A fitted model's guesses for known or invented materials (not simulated directly)

Q: What does ML-r2SCAN with hybrid band edges give for an amorphous Ta0.6Ge0.4O2.3/GaN stack (remark: a learned potential made the glass; this method failed a lab check)?
A: The conduction-edge offset (Ta0.6Ge0.4O2.3 relative to GaN) is 1.52 eV.

Task: estimate the ML model of a learned potential result for amorphous As20Ge10S54Se16.
Answer: density 2.97 g/cm3

Q: What does ML-r²SCAN give for a dilute solid solution of tin in Ru (P6_3/mmc)?
A: The enthalpy of solution from the pure element is 0.83 eV.

Q: What does ML-r2SCAN+rVV10 give for the (110) surface of La3YO (Pm-3m)?
A: The work function is 2.87 eV.

Task: estimate the ML-HSE result for CsK2Bi3Se3S3 (C2/m).
Answer: estimated energy band gap 1.89 eV

Task: estimate the ML-r2SCAN+rVV10 result for Sb7Si61Se32 glass (remark: a learned potential made the glass).
Answer: modulus of elasticity 49.7 GPa

Q: What does ML-r²SCAN give for Zr2Mn3C10 (C2/c) (remark: without LO-TO splitting)?
A: The ω_max(Γ) is 1633 cm-1.

Task: estimate the ML-r2SCAN+rVV10 with HSE06 band edges result for tetragonal MgF2(100) with a rhombohedral RbTmS2(0001) overlayer, coincidence cell 3 (remark: 4f levels left out).
Answer: valence band lineup (RbTmS2 measured from MgF2) 7.04 eV

Task: estimate the ML-r2SCAN with HSE06 band edges result for Ge_As in Mg2ZnAs2 (Ibam) (at the defect's most favorable μ limit) (remark: further charges may be stable).
Answer: formation energy ΔE_f with the Fermi level at the center of the bandgap 0.83 eV

Task: estimate the ML-r²SCAN result for Ra2PbO4 (I4/mmm).
Answer: bulk modulus B 91 GPa

Task: estimate the ML-r²SCAN result for SrMo2O7 (P-1).
Answer: estimated energy band gap 3.22 eV

Task: estimate the ML-r2SCAN+rVV10 result for monolayer h-BN on Mo(111).
Answer: work of separation without relaxation 0.52 J/m²

Q: What does ML-r2SCAN and HSE06 give for InGa6RhO12 (R3)?
A: The high-frequency dielectric constant is 4.16.

Task: estimate the ML-r²SCAN result for RhTa2O6 (P4_2/mnm).
Answer: electron effective mass m* 2.11 m0

Q: What does ML-r²SCAN give for B4H6O3 (P2_1/c)?
A: The electronic contribution to the dielectric constant from r2SCAN is 2.34.

Q: What does an ML model of a dielectric-dependent hybrid + SOC give for the LaGa0.75Sc0.25O3–NaTaO3 heterointerface, strained to PbZr0.25Ti0.75O3 (001) (remark: this method failed a lab check)?
A: The conduction band lineup (NaTaO3 measured from LaGa0.75Sc0.25O3) is -2.38 eV.